Machine-learning estimates, not calculations

With ML-HSE06, we obtain for Ca at a site normally held by Mo as a nearest neighbour of Se substituting for S in molybdenite (MoS2) (P63/mmc) (remark: shallow levels aren't counted) a -1/-2 thermodynamic level (from VBM) of 0.64 eV.
With ML-HSE06, we obtain for an extra H atom between lattice sites and the O_Si substitutional defect on neighbouring sites in zinc-blende SiGe (F-43m) (an ordered alloy) (remark: shallow levels aren't counted) a (0/-1) level measured from the valence band maximum of 0.71 eV.
Calculations on the 1NN complex of a single I atom replacing O with the I_O substitutional defect in α-Al2O3 with ML-estimated HSE06 (remark: shallow levels aren't counted) yield a transition level above valence band (0/-2) of 7.75 eV.
Calculations on C replacing a N atom next to an extra, interstitial Cu atom in wurtzite GaN (P63mc) with surrogate HSE06 (remark: shallow levels aren't counted) yield a location of ε(+2/+1) above the valence band edge of 0.16 eV.
Calculations on interstitial Cu adjacent to Al at a site normally held by Ce in fluorite CeO2 with estimated HSE06 (remark: shallow levels aren't counted) yield a position of the +2/+1 level above the VBM of 0.91 eV.
With ML-estimated HSE06, we obtain for interstitial Cu with the Cr_i defect as its nearest neighbour in cubic BAs (remark: shallow levels aren't counted) a ε(0/-1) above the valence band maximum of 1.82 eV.
With ML-estimated HSE06, we obtain for magnesium in place of one silicon atom next to an extra, interstitial oxygen atom in silicon (remark: shallow levels aren't counted) a transition level above valence band (-1/-2) of 1.13 eV.
Calculations on one C atom in place of a host Mg atom next to a vacancy left by a missing Mg atom in rock-salt MgO with surrogate HSE06 (remark: shallow levels aren't counted) yield a ε(+2/+1) above the valence band maximum of 0.12 eV.
Calculations on the F_i defect directly beside the N-on-O substitution in β-Ga2O3 with ML-HSE06 (remark: shallow levels aren't counted) yield a E(-1/-2) − E_VBM of 2.93 eV.
With ML-predicted HSE06, we obtain for Co at an interstitial site and the As-on-O substitution on neighbouring sites in bixbyite In2O3 (remark: shallow levels aren't counted) a transition level above valence band (+5/+4) of 0.89 eV.
With ML-HSE06, we obtain for an oxygen atom at an interstitial site beside tantalum replacing a silicon atom in beta-Si3N4 (P63/m) (remark: shallow levels aren't counted) a -1/-2 level, VBM-referenced of 5.18 eV.
With ML-estimated HSE06, we obtain for a C_Al substitution next to a missing Al atom in 2H-AlN (remark: shallow levels aren't counted) a ε(+2/+1) above the valence band maximum of 0.54 eV.
Calculations on Nb at a site normally held by Zn and a single In vacancy side by side in crystalline InGaZnO4, with Ga and Zn ordered in rows with ML-predicted HSE06 (remark: shallow levels aren't counted) yield a (+3/+2) level measured from the valence band maximum of 0.16 eV.
With estimated HSE06, we obtain for a vacancy left by a missing O atom and Cd occupying one Hf site on neighbouring sites in Hf0.5Zr0.5O2 in hafnia's polar orthorhombic form, with Hf and Zr in alternate (001) planes (remark: shallow levels aren't counted) a thermodynamic charge transition level (+2/0) from the valence band of 0.81 eV.
With ML-predicted HSE06, we obtain for the Na_Si-S_O pair in α-quartz SiO2 (remark: shallow levels aren't counted) a transition level above valence band (+2/+1) of 2.11 eV.
Calculations on C on N's site next to S on O's site in orthorhombic Si2N2O with estimated HSE06 (remark: shallow levels aren't counted) yield a E(+1/0) − E_VBM of 1.46 eV.